ZrOsGe (Pnma, No. 62), (210) slab by ML-r²SCAN => r2SCAN-calculated sulfur adsorption energy ΔE_S -2.41 eV
TiCu₃PPd₉Se₁₉ (P4̄2₁m, No. 113), (111) slab by ML-RPBE => RPBE adsorption energy of N 1.30 eV
Sc₂SeS (R3̄m, No. 166), (0001) slab by ML-RPBE => RPBE adsorption energy of H -0.80 eV
LiSc₁₀CuTe₈ (Pmm2, No. 25), (010) slab by ML-RPBE => RPBE adsorption energy of H -0.76 eV
PtAuZn₄ (C2/m, No. 12), (100) slab by ML-r²SCAN => r2SCAN-calculated carbon adsorption energy ΔE_C 4.21 eV
NaMo₃Se₃ (P6₃/m, No. 176), (123̄0) slab by ML-r²SCAN => r2SCAN-calculated sulfur adsorption energy ΔE_S 0.12 eV
LiAgNi₂V₂O₈ (P2₁/m, No. 11), (001) slab by an ML model of the study of adsorption in HSE06 (starting from r2SCAN+rVV10's structures) => ΔE_ads(CO) at the HSE06 level -0.46 eV
ErFe₃Ge₂ (P6₃/mmc, No. 194), (101̄0) slab by ML-BEEF-vdW, on RPBE's structures => BEEF-vdW-computed energy of adsorption for CO -1.59 eV
TiGe2 (Fddd), (111) surface by an ML model of the study of adsorption in HSE06 (starting from r2SCAN's structures) => E_ads(H) from HSE06 -0.05 eV
Ca₈Ce₄Ga₃Pd₃ (P4/m, No. 83), (130) slab by ML-r²SCAN => r2SCAN-calculated hydrogen adsorption energy ΔE_H -0.97 eV
Er₂Cr₂C₃ (C2/m, No. 12), (001) slab by ML-RPBE => RPBE adsorption energy of H -0.91 eV
Fe₃Pd₅Pt₁₀ (I4₁/amd, No. 141), (101) slab by an ML model of the study of adsorption in HSE06+D4 (starting from r2SCAN's structures) => ΔE_N* (HSE06+D4) 0.24 eV
TiTa₃Mo₂ (P4/mmm, No. 123), (112) slab by ML-r²SCAN => r2SCAN-calculated hydrogen adsorption energy ΔE_H -1.12 eV
CsV₂O₆ (C2/m, No. 12), (201) slab by ML-RPBE => OH adsorption energy (RPBE) 1.80 eV
ZnIn₂HfN₄ (Pna2₁, No. 33), (100) slab by an ML model of the study of adsorption in HSE06+D4 (starting from r2SCAN's structures) => ΔE_O* (HSE06+D4) 1.84 eV
Pt₂Zn (P6̄2m, No. 189), (213̄0) slab by ML-RPBE => OH adsorption energy (RPBE) 0.43 eV
La₂Mg₃N₄ (P2₁/m, No. 11), (102̄) slab by ML-RPBE => NH adsorption energy (RPBE) 0.32 eV
MgPd4Au4 (I4/mmm), (110) surface by ML-RPBE => OH adsorption energy (RPBE) 0.58 eV
Zr₂ReZn (Fm3̄m, No. 225), (100) slab by ML-r²SCAN => r2SCAN-calculated nitrogen adsorption energy ΔE_N -2.53 eV
Sc2BiS2 (I4/mmm), (103) surface by ML-RPBE => CO adsorption energy (RPBE) -0.42 eV
SrPd2Al (Pnma), (011) surface by ML-RPBE => RPBE adsorption energy of O -0.97 eV
Co₆Sn₂B (Fm3̄m, No. 225), (111) slab by ML-r²SCAN => r2SCAN E_ad(CO) -2.13 eV
YbTaO4 (C2/c), (102) surface by ML-r²SCAN => r2SCAN E_ad(CO) -0.73 eV
P₃S₄ (R3̄m, No. 166), (0001) slab by an ML model of the study of adsorption in HSE06+D4 (starting from r2SCAN's structures) => ΔE_ads(CO) at the HSE06-D4 level -0.12 eV